Every entry in this file is a machine-learned estimate of what the listed functional would return, not a calculated or measured result. Some random noise has been added.

With exchange and correlation described by ML-r2SCAN+rVV10, the relaxed interfacial work of separation for CuAu(101) on LiF(001) with 8.9e14 atoms/cm² of S between them (remark: this method failed a lab check: a work of adhesion's change between two substrates) is about 0.3 J m⁻².
The table lists the ML-DFT (r2SCAN) interfacial work of separation (both surfaces relaxed, impurity retained by the one that binds it more strongly) for the Ni(111)-on-corundum-structured Ga2O3(0001) interface carrying an amount of P equivalent to 0.23 ML (remark: not checked against measurements) as 0.93 J m⁻².
The work of adhesion (energy per area to part the interface into relaxed surfaces, leaving the impurity where the energy is lower) for Ta(110) on Ti-terminated Ti5Si3(0001) with 9.8 atoms of N per square nanometre trapped beneath the film (remark: this method has passed no lab check, and failed one on pairs that react), according to ML-r2SCAN+rVV10, is 3.4 J m⁻².
ML-DFT (r2SCAN) puts the work of separation (relaxed separated slabs minus the joined interface, per unit area, with the impurity on its preferred side) for the interface between Cr(110) and YOF(0001) containing F impurities at 1.3e15 cm⁻² (remark: not checked against measurements) at 0.20 J m⁻².
With ML-DFT (r2SCAN), the relaxed work of separation (cost per unit area of detaching the film, with the impurity on the more favourable face) for Rh(111) on α-silicon nitride-structured Si3N4(0001) with 1/4 ML of C trapped beneath the film (remark: not checked against measurements) is 1.7 J m⁻².
[ML-r2SCAN+rVV10] The relaxed adhesion energy (work per area to split the interface, minimized over which surface keeps the impurity) for a layer of Au(001) on a substrate of NiGe(011) with 0.43 ML of N sandwiched between them (remark: this method has passed no lab check, and failed one on pairs that react) is 1.70 J m⁻².
Question: For Sb(0001)/β-gallia-structured Al2O3(100) with C at an areal density of 6.1 nm^-2 between film and substrate (remark: not checked against measurements), what is the impurity-modified work of separation in ML-DFT (r2SCAN)? Answer: about 0.13 J m⁻².
